# Neural-network predictions for materials that may not exist (not calculations)

[ML-r²SCAN+rVV10] BaAs [I4/mcm]: ZPE = 18.8 meV/atom
[ML-DFT-r2SCAN] AcGdTiSnO7 [P41212]: ZPE = 61.1 meV/atom
[ML-r²SCAN+U] GeZrSnO6 [P42nm]: ZPE = 72.2 meV/atom
[ML-DFT-r2SCAN] Be6ZnCoNi2Mo3 [P-6m2]: ZPE = 62.6 meV/atom
[ML-DFT-r2SCAN] CaAl₃Pd₃Pt₃ [Pm]: ZPE = 31.6 meV/atom
[ML-DFT-r2SCAN] La₃Y₂Fe₁₈Ni₂₇Au₁₀ [Pmmn]: ZPE = 30.9 meV/atom
[ML-DFT-r2SCAN] BaNb₂O₆ [Pmc2₁]: ZPE = 63.0 meV/atom
[ML-DFT-r2SCAN] Ba3MgTa2O9 [P-3m1]: ZPE = 57.8 meV/atom
[ML-r²SCAN+U] Be3Mg4Ge3O12Se [P-43n]: ZPE = 83 meV/atom
[ML-DFT-r2SCAN] Ba₂CaTe₃Pt₃O₁₈ [C2/c]: ZPE = 70.5 meV/atom
[ML-DFT-r2SCAN] Sr15Cu8Ag14P22 [P-4m2]: ZPE = 29.1 meV/atom
[ML-r²SCAN+rVV10] RbZn₄Ge₂AuSe₁₀ [P1̄]: ZPE = 26.2 meV/atom